- Mn4GeSiC2 (space group F-43m, no. 216): ML-r²SCAN imaginary part of the dielectric function at 633 nm 27.4
- Zn2Zr2YGe8 (space group Fmmm, no. 69): ML-r²SCAN imaginary part of the dielectric function at 633 nm 30.8
- Rh5Ag6Cu4Y15 (space group C2, no. 5): ML-r²SCAN imaginary part of the dielectric function at 633 nm 13.7
- MgRh2Ge (space group P4/mmm): ML-r²SCAN imaginary part of the dielectric function at 633 nm 18.0